Surrogate-model predictions

Fm-3m Co2MnSn(110) on Fd-3m LaMg2(111) by ML-predicted r2SCAN+rVV10 → work of separation 2.54 J/m²
Ni(001) on Mo5Si3(101) (W5Si3 structure) by ML-predicted r2SCAN+rVV10 (remark: this method has passed no lab check, and failed one on pairs that react) → work of separation 4.46 J/m²
cubic CdS(100)/rhombohedral CuRhO$_2$(01$\bar{1}$2) by ML-predicted r2SCAN+rVV10 → work of separation 1.11 J/m²
HfN(001) with a Ni(111) overlayer by ML-predicted r2SCAN+rVV10 (remark: this method has passed no lab check, and failed one on pairs that react) → work of separation 3.67 J/m²